Estimates from a network trained on simulations for materials that may not exist.

Calculations on KScO2 (space group P6_3/mmc, #194) with ML-r2SCAN shifted to the HSE06 gap yield a double refraction for 589 nm light of 0.081.

Calculations on Dy3IrPtO10 (space group R3m, #160) with ML-HSE06 yield an optical polarizability of 28.8 Å³ per formula unit.